- Ba5Ag4Pd in F-43m: ML-DFT-PBEsol shear elastic modulus 12.0 GPa
- CsVSbAsIr in I4/mmm, No. 139, neutral point defect Va_Ir, μ_Ir at the Ir-rich limit: ML-DFT-r2SCAN ΔEf 1.35 eV
- HfMo2 in contact with InP (001): ML-DFT-r2SCAN interface energy -0.10 J/m^2
- amorphous NbGeSe (atomic ratio Nb:Ge:Se = 4:17:79): ML-r2SCAN+rVV10 (remark: a learned potential made the glass) density (d) 4.22 g/cm3
- Pd5Pt6Ag in Immm, No. 71: ML-DFT-r2SCAN formation energy -0.02 eV/atom
- SmFe3(BS3)4 in R32: ML-DFT-HSE06 optical permittivity ε_opt 8.1
- Re (0001)–Na2O (111) (antifluorite structure) interface: ML-r2SCAN+rVV10 with HSE06 band edges electron barrier height 2.60 eV
- Hf6Al4B2O in P4bm, No. 100: ML-DFT-PBEsol resistivity ρ at 300 K 41.8 μΩ-cm
- Be2YSbN4 in Pmn21, No. 31, point defect Be_Y: ML-DD-RSH-CAM (remark: further charges may be stable) transition level ε(0/1−) measured from the VBM 1.05 eV
- amorphous Si–Zr–Hf–O (18 at.% Si, 9.3 at.% Zr, 6 at.% Hf and 66.7 at.% O): ML-r2SCAN+rVV10 (remark: a learned potential made the glass) energy of formation ΔEf -3.26 eV/atom
- H2Al2TeS3 in C2: ML-r2SCANh (remark: without LO-TO splitting) ω_max(Γ) 1698 1/cm
- amorphous Zr–Y–O (31.1 at.% Zr, 2.7 at.% Y and 66.2 at.% O): ML-r2SCAN+rVV10 (remark: a learned potential made the glass) density (d) 5.50 g/cm3